Estimated by a model fitted to DFT

| crystal | symmetry | case | method | remark | result |
|---|---|---|---|---|---|
| monoclinic ZrO2 | P21/c | vacancy of O next to interstitial K | ML-predicted HSE06 hybrid DFT | shallow levels aren't counted | trap level E$_{t}$ − E$_{v}$ (1+/0) 4.61 eV |
| zinc-blende InP | - | Mg replacing In paired with vanadium in an interstitial position | ML-estimated HSE06 hybrid DFT | shallow levels aren't counted | trap level E$_{t}$ − E$_{v}$ (2+/1+) 0.69 eV |
| zinc-blende GaSb | F-43m | F on Sb's site next to In on Ga's site | surrogate HSE06 hybrid DFT | - | binding energy of the complex (energy released on pairing) for F$_{\mathrm{Sb}}$[2−] + In$_{\mathrm{Ga}}$[0] -> (F$_{\mathrm{Sb}}$–In$_{\mathrm{Ga}}$)[2−] 0.59 eV |
| InGaZnO4 | P2/m | Na on Zn's site next to a vacancy of O, an ordered alloy | estimated HSE06 hybrid DFT | shallow levels aren't counted | trap level E$_{t}$ − E$_{v}$ (1+/1−) 2.86 eV |
| CuAu-I ordered InGaAs2 | P-4m2 | N on As's site next to interstitial C, an ordered alloy | ML-HSE06 hybrid DFT | - | binding energy of the complex (energy released on pairing) for neutral defects 1.2 eV |
| 4H-SiC | P6$_{3}$mc, #186 | Cl replacing C paired with Ti replacing Si | estimated HSE06 hybrid DFT | shallow levels aren't counted | trap depth E$_{c}$ − E$_{t}$ (1+/0) 0.5 eV |
| ordered ferroelectric HfZrO$_{4}$ | - | interstitial Fe (Fe$_{\mathrm{i}}$) diffusion, q = 0 | surrogate r2SCAN meta-GGA | - | migration barrier 1.54 eV |
| wurtzite AlN | - | C replacing N paired with Cl replacing N | ML-estimated HSE06 hybrid DFT | - | binding energy of the complex (energy released on pairing) for C$_{\mathrm{N}}$[1−] + Cl$_{\mathrm{N}}$[2+] -> (C$_{\mathrm{N}}$–Cl$_{\mathrm{N}}$)[1+] 1.23 eV |
| monoclinic HfO$_{2}$ | - | Ca replacing Hf paired with Co in an interstitial position | surrogate HSE06 hybrid DFT | - | binding energy of the complex (energy released on pairing) for Ca$_{\mathrm{Hf}}$[2−] + Co$_{\mathrm{i}}$[2+] -> (Ca$_{\mathrm{Hf}}$–Co$_{\mathrm{i}}$)[0] 1.42 eV |
| alpha-Al2O3 | R-3c | Ga on Al's site next to Ta on Al's site | surrogate HSE06 hybrid DFT | - | binding energy of the complex (energy released on pairing) for Ga$_{\mathrm{Al}}$[2−] + Ta$_{\mathrm{Al}}$[2−] -> (Ga$_{\mathrm{Al}}$–Ta$_{\mathrm{Al}}$)[4−] -0.04 eV |
| diamond cubic Si | Fd-3m | interstitial H next to interstitial Mn | ML-predicted HSE06 hybrid DFT | - | binding energy of the complex (energy released on pairing) for H$_{\mathrm{i}}$[0] + Mn$_{\mathrm{i}}$[1+] -> (H$_{\mathrm{i}}$–Mn$_{\mathrm{i}}$)[1+] 1.93 eV |
| anatase TiO$_{2}$ | - | vacancy-assisted diffusion of substitutional Br on O sites, q = +3 | ML-estimated r2SCAN meta-GGA | - | migration barrier 1.94 eV |
| La2O3 | P-3m1 | Si migration by the interstitial mechanism, hexagonal, charge -2 | ML-estimated HSE06 hybrid DFT | - | migration barrier 1.17 eV |
| rutile GeO2 | P42/mnm | Ti on Ge's site next to a vacancy of O | estimated HSE06 hybrid DFT | - | binding energy of the complex (energy released on pairing) for neutral defects 0.02 eV |
| bixbyite In$_{2}$O$_{3}$ | Ia-3, #206 | Mo replacing In paired with an O-site vacancy | ML-predicted HSE06 hybrid DFT | - | binding energy of the complex (energy released on pairing) for Mo$_{\mathrm{In}}$[1+] + V$_{\mathrm{O}}$[1+] + e⁻ -> (Mo$_{\mathrm{In}}$–V$_{\mathrm{O}}$)[1+] 0.37 eV |
| β-Ga$_{2}$O$_{3}$ | - | Cd replacing Ga paired with Ti replacing Ga | surrogate HSE06 hybrid DFT | - | binding energy of the complex (energy released on pairing) for Cd$_{\mathrm{Ga}}$[1−] + Ti$_{\mathrm{Ga}}$[1+] -> (Cd$_{\mathrm{Ga}}$–Ti$_{\mathrm{Ga}}$)[0] 0.62 eV |
| MgO | Fm-3m, #225 | Zn replacing Mg paired with Ni in an interstitial position | ML-estimated HSE06 hybrid DFT | - | binding energy of the complex (energy released on pairing) for Fermi energy at the conduction band edge 0.75 eV |
| zinc-blende SiGe | F-43m | vacancy of Si next to interstitial Co, an ordered alloy | ML-predicted HSE06 hybrid DFT | - | binding energy of the complex (energy released on pairing) for V$_{\mathrm{Si}}$[1−] + Co$_{\mathrm{i}}$[1+] -> (V$_{\mathrm{Si}}$–Co$_{\mathrm{i}}$)[0] 1.22 eV |
| 2H-MoS2 | P63/mmc | Mg on Mo's site next to P on S's site | ML-HSE06 hybrid DFT | shallow levels aren't counted | trap level E$_{t}$ − E$_{v}$ (0/1−) 0.23 eV |
| diamond-cubic Ge | Fd-3m | Ga on Ge's site next to O on Ge's site | surrogate HSE06 hybrid DFT | - | binding energy of the complex (energy released on pairing) for Fermi energy at mid-gap 0.99 eV |
| zircon-type HfSiO$_{4}$ | - | Fe replacing Si paired with Lu replacing Hf | ML-estimated HSE06 hybrid DFT | - | binding energy of the complex (energy released on pairing) for Fermi energy at mid-gap -0.26 eV |
| tetragonal SrTiO$_{3}$ | I4/mcm, #140 | Li replacing Ti paired with vanadium in an interstitial position | surrogate HSE06 hybrid DFT | shallow levels aren't counted | trap depth E$_{c}$ − E$_{t}$ (0/1−) 1.19 eV |
| wurtzite GaN | - | Ba replacing Ga paired with Y replacing Ga | ML-predicted HSE06 hybrid DFT | - | binding energy of the complex (energy released on pairing) for Fermi energy at the conduction band edge 0.04 eV |
| diamond-cubic C | - | interstitial S (S$_{\mathrm{i}}$) diffusion, q = -2 | surrogate r2SCAN meta-GGA | - | migration barrier 3.8 eV |